None of the values below was calculated or measured; each is a machine-learned estimate of what the named method would yield. Some random noise has been added.

For the beryllium(0001)/Nb-terminated aluminium diboride-type niobium diboride (0001) stack with an amount of H equivalent to 0.38 ML between the layers (remark: this method has passed no lab check, and failed one on pairs that react), the surrogate r2SCAN+rVV10 relaxed separation work is 2.92 J/m².
Result for an overlayer of gallium(010) on Sr-terminated cubic perovskite-type SrVO3(001) with B impurities at 1.4e15 cm⁻² at the buried interface (remark: not checked against measurements), surrogate r2SCAN meta-GGA level, relaxed work of separation (cost per unit area of detaching the film, with the impurity on the more favourable face): 1.3 J/m².
According to surrogate HSE06 hybrid DFT, the binding energy (positive if they attract) (between neutral defects) for a hydrogen–silver defect pair (H(i)–Ag(i)) in zincblende zinc monosulfide (#216) equals 0.86 eV.
Modelling interstitial Ag next to interstitial Cu in 2H-WSe2 (P63/mmc) with surrogate HSE06 hybrid DFT, one finds that the Eb for neutral pair from neutral constituents (energy released on pairing) is 0.7 eV.
Our surrogate HSE06 hybrid DFT estimate of the pair binding energy (> 0 is attractive) for neutral defects for the (Al_Zn + Na_i) complex in cubic zinc monosulfide is 0.45 eV.
[surrogate r2SCAN meta-GGA] The best-site segregation energy for Ta at an interstitial site at the boundary between SiGe(110) and a film of hafnium nitride (rock salt) (remark: an idealized interface) is about -2.60 eV.
In the surrogate r2SCAN meta-GGA description of an extra S atom between lattice sites located at the SiGe(110)/Pd3Sn boundary (remark: an idealized interface), the best-site segregation energy is -3.3 eV.
